# ML estimates

CuLa3S7Si (space group P6_3, #173) by ML-r2SCAN meta-GGA (remark: without LO-TO splitting) → highest Γ-point phonon frequency 532 1/cm
silver mercury bromide (AgHgBr3) (space group Pmn2_1, #31) by ML-r2SCAN+rVV10 → hole eff. mass 1.9 m_e
BaCa3F28FePd2Ti3 (space group P-1, #2) by ML-r2SCAN+U → modulus of rigidity 20 GPa
HgNa2Se4Si (space group Pm, #6) by ML-r2SCAN meta-GGA → static dielectric constant κ 13